Machine-learned estimates follow: all values approximate what the named method would give, and none is a calculation or measurement. Some random noise has been added.

At the ML-estimated HSE level, the binding energy (positive if they attract) (between neutral defects) for the complex formed by arsenic substituting for silicon and antimony substituting for germanium (AsSi–SbGe) in zinc blende SiGe (F4̄3m, an ordered alloy) is 0.2 eV.
Next is a monovacancy with one N substituted in its first shell in Ge after capturing interstitial copper, where ML-estimated HSE puts the trap binding energy (last interstitial only, all species neutral, positive if trapped) at about 3.6 eV.
Property: vacancy-dopant cluster binding energy (amount by which the neutral cluster lies below all its isolated neutral parts); system: a vacancy whose nearest neighbours include three Mg and one Sn in diamond cubic Si; ML-estimated HSE value: about 6.2 eV.
The ML-estimated HSE data give the E_b (isolated defects minus complex) for neutral pair from neutral constituents for the Y-Mn pair (Y_Si–Mn_i) in diamond cubic Si (#227) as 2.2 eV.
Applied to indium at the silicon position paired with lithium at the silicon position (In_Si–Li_Si) in zincblende Si₀.₅Ge₀.₅ (an ordered alloy), ML-estimated HSE gives the complex binding energy (energy cost of separating the pair) for neutral pair from neutral constituents as 0.9 eV.
The ML-estimated HSE data give the pairing energy for neutral pair from neutral constituents (positive if bound) for the Li_i–Va_Ge pair in zinc-blende Si0.5Ge0.5 (F-43m, modeled as an ordered alloy) as 1.27 eV.
Property: attachment energy (one extra neutral interstitial joining a neutral cluster, positive if bound); system: the ruthenium interstitial trapped by a vacancy whose nearest neighbours include two In in Ge; ML-estimated HSE value: 2.21 eV.
The ML-estimated HSE number for the pair binding energy for neutral pair from neutral constituents (positive means attraction) of Co on Ge's site next to interstitial W in diamond-cubic Ge (Fd-3m) is about 2.4 eV.
Q: What is the ML-estimated HSE binding energy (positive if they attract) (between neutral defects) for the Sn_Si-Li_i associate in zinc blende Si0.5Ge0.5 (F-43m, #216, compositionally ordered alloy)? A: 0.16 eV.
ML-estimated HSE puts the sequential binding energy (energy with which the preformed neutral cluster holds one further neutral interstitial) for an interstitial iron atom trapped by a dopant-vacancy complex of composition Zn2V in diamond-cubic Ge (Fd-3m) at about 1.93 eV.
